Surrogate-model predictions

According to ML-estimated HSE06 hybrid DFT, Mg on Si's site next to interstitial Be in β-Si3N4 [P63/m] has a binding energy (positive if they attract) (between neutral defects) of 8.16 eV.
At the surrogate HSE06 hybrid DFT level, B on Al's site next to interstitial Co in wurtzite AlN [P63mc] (remark: shallow levels aren't counted) shows a transition level above valence band (+2/+1) of 1.86 eV.
According to surrogate HSE06 hybrid DFT, Ag on Hf's site next to Re on Hf's site in monoclinic HfO2 [P21/c] has a binding energy (positive if they attract) (Ag_Hf(-2) + Re_Hf(+2) → Ag_Hf–Re_Hf(0)) of 2.03 eV.
At the ML-HSE06 hybrid DFT level, Al on Mo's site next to F on S's site in 2H-MoS2 [P63/mmc] shows a binding energy (positive if they attract) (between neutral defects) of 1.86 eV.
At the ML-predicted HSE06 hybrid DFT level, vanadium migration by the interstitial mechanism in Cu2O [Pn-3m] (cuprite, charge +5) shows a migration barrier of 1.15 eV.
At the surrogate HSE06 hybrid DFT level, interstitial Cu next to interstitial F in zinc-blende SiGe [F-43m] (an ordered alloy) (remark: shallow levels aren't counted) shows a transition level above valence band (+2/0) of 0.04 eV.
According to estimated HSE06 hybrid DFT, Ge on C's site next to interstitial Li in C [Fd-3m] has a binding energy (positive if they attract) (Ge_C(0) + Li_i(0) → Ge_C–Li_i(0)) of 0.67 eV.
According to ML-estimated HSE06 hybrid DFT, Re interstitial migration in 4H-SiC (+1 charge state) has a migration barrier of 3.24 eV.
At the ML-predicted HSE06 hybrid DFT level, the Liᵢ-Hᵢ complex in wurtzite GaN [No. 186] shows a binding energy (positive if they attract) (H_i(-1) + Li_i(+1) → H_i–Li_i(0)) of 1.02 eV.
At the surrogate r2SCAN meta-GGA level, Co interstitial migration in zinc-blende BN (+1 charge state) shows a migration barrier of 1.33 eV.
According to ML-predicted HSE06 hybrid DFT, vanadium in an interstitial position paired with Fe on the Al site in α-Al₂O₃ (remark: shallow levels aren't counted) has a transition level above valence band (+3/+2) of 1.7 eV.
At the estimated HSE06 hybrid DFT level, the Nb–vacancy pair moving on the Ga sublattice in zinc-blende GaAs (-1 charge state) shows a migration barrier of 2.06 eV.
At the ML-predicted HSE06 hybrid DFT level, the Feᵢ-Fe(Ga) complex in beta-Ga₂O₃ [No. 12] shows a binding energy (positive if they attract) (Fe_Ga(0) + Fe_i(+2) → Fe_Ga–Fe_i(+2)) of 0.14 eV.
At the surrogate HSE06 hybrid DFT level, the B–vacancy pair moving on the Zn sublattice in wurtzite ZnO (-1 charge state) shows a migration barrier of 2.09 eV.
At the ML-estimated HSE06 hybrid DFT level, Ag on Hf's site next to P on Hf's site in HfSiO4 [I41/amd] shows a binding energy (positive if they attract) (between neutral defects) of 5.07 eV.
At the estimated HSE06 hybrid DFT level, the Be(In)-Al(In) complex in bixbyite In₂O₃ shows a binding energy (positive if they attract) (between neutral defects) of 0.15 eV.